ML estimates for known or invented materials (not first-principles results).

formula; symmetry; system; method; result
HfSnO4; Pbam; -; ML-r2SCAN meta-GGA; formation energy -2.81 eV per atom
NS2; Pnma; (001) face; ML-r²SCAN+rVV10; ionization potential 5.64 eV